Formula; Method; Remark; Result
amorphous O61Sc39 oxide; ML-r²SCAN; a learned potential made the glass; estimated electronic band gap taking tail states into account 3.19 eV
amorphous As₁₂Te₄₇Si₄₁; ML-HSE; a learned potential made the glass; estimated Eg (without band tails) 1.73 eV
amorphous Si₁₀As₆Se₆₀Te₂₄; ML-HSE; a learned potential made the glass; estimated Eg (without band tails) 1.87 eV
amorphous 81.7SiO₂–12.4Al₂O₃–5.9La₂O₃ (mol%); ML-r²SCAN; a learned potential made the glass; estimated electronic band gap taking tail states into account 4.39 eV
amorphous Sb51Mg27Y22 oxide; ML-r²SCAN; a learned potential made the glass; estimated electronic band gap taking tail states into account 3.07 eV
amorphous S48Sc42Mg10 oxide; ML-HSE; a learned potential made the glass; estimated electronic band gap taking tail states into account 5.44 eV
amorphous Al57Si36Y7 oxide; ML-r²SCAN; a learned potential made the glass; estimated electronic band gap taking tail states into account 4.46 eV
a-Si0.75Ta0.25O1.13N0.66; ML-HSE; a learned potential made the glass; estimated electronic band gap taking tail states into account 3.27 eV
amorphous Al₀.₅₁Si₀.₃₂Sc₀.₁Ti₀.₀₇O₁.₀₃₂N₀.₄₄₂; ML-HSE; a learned potential made the glass; estimated electronic band gap taking tail states into account 3.60 eV
amorphous Ge₀.₇₃Ta₀.₂₇O₁.₉₇₉N₀.₁₀₄; ML-r²SCAN; a learned potential made the glass; estimated electronic band gap taking tail states into account 3.39 eV
amorphous As₁₇S₁₂Te₆₂Se₉; ML-HSE; a learned potential made the glass; estimated Eg (without band tails) 1.37 eV
amorphous 89.5SiO₂–10.5Sc₂O₃ (mol%); ML-r²SCAN; a learned potential made the glass; estimated electronic band gap taking tail states into account 4.50 eV
amorphous Ge₁₃As₆S₆₆Se₁₅; ML-r2SCAN+D3; a learned potential made the glass; estimated Eg (without band tails) 2.22 eV
amorphous As₁₈Ga₄Ge₄Se₇₄; ML-r2SCAN+D3; a learned potential made the glass; estimated Eg (without band tails) 1.58 eV
amorphous Si72Mg28 oxynitride with 32% N; ML-r²SCAN; a learned potential made the glass; estimated electronic band gap taking tail states into account 3.45 eV
amorphous Si73Al27 oxide; ML-HSE; a learned potential made the glass; estimated electronic band gap taking tail states into account 6.00 eV
amorphous Si₄₂Se₃₈S₂₀; ML-r2SCAN+D3; a learned potential made the glass; estimated Eg (without band tails) 2.30 eV
amorphous 88.9SiO₂–7.8Sc₂O₃–3.3Ta₂O₅ (mol%); ML-HSE; a learned potential made the glass; estimated electronic band gap taking tail states into account 5.65 eV
amorphous 96SiO₂–4MgO (mol%); ML-r²SCAN; a learned potential made the glass; estimated electronic band gap taking tail states into account 5.04 eV
amorphous Si₀.₇₃Sc₀.₂₇O₁.₁₇₈N₀.₄₅₈; ML-r²SCAN; a learned potential made the glass; estimated electronic band gap taking tail states into account 3.25 eV
amorphous 63.9SiO₂–18.4Y₂O₃–17.7La₂O₃ (mol%); ML-r²SCAN; a learned potential made the glass; estimated electronic band gap taking tail states into account 4.55 eV
amorphous 68.8Ga₂O₃–14.7La₂O₃–16.5TiO₂ (mol%); ML-r²SCAN; a learned potential made the glass; estimated electronic band gap taking tail states into account 3.40 eV
amorphous Sb₁₀Si₁₅S₅₉Te₁₆; ML-r2SCAN+D3; a learned potential made the glass; estimated Eg (without band tails) 1.67 eV
amorphous Si₁₈Sb₉Se₅₃Te₂₀; ML-HSE; a learned potential made the glass; estimated Eg (without band tails) 2.05 eV
amorphous As₆Ge₁₁Si₆Se₇₇; ML-HSE; a learned potential made the glass; estimated Eg (without band tails) 2.40 eV
amorphous As23Si15Ga15Te28Se19; ML-HSE; a learned potential made the glass; estimated Eg (without band tails) 1.83 eV
amorphous 87.6SiO₂–12.4La₂O₃ (mol%); ML-r²SCAN; a learned potential made the glass; estimated electronic band gap taking tail states into account 4.52 eV
amorphous Ge29Ta13Se50Te8; ML-HSE; a learned potential made the glass; estimated Eg (without band tails) 1.92 eV
amorphous Si₀.₇₇Y₀.₁₉Al₀.₀₄O₁.₅₁₅N₀.₂₄₇; ML-r²SCAN; a learned potential made the glass; estimated electronic band gap taking tail states into account 3.94 eV
amorphous Sr38Si27Ti21Mg14 oxide; ML-r²SCAN; a learned potential made the glass; estimated electronic band gap taking tail states into account 3.63 eV
amorphous Si75Al15La10 oxide; ML-HSE; a learned potential made the glass; estimated electronic band gap taking tail states into account 5.79 eV
amorphous Ge₁₇Ga₁₀S₇₃; ML-HSE; a learned potential made the glass; estimated Eg (without band tails) 2.75 eV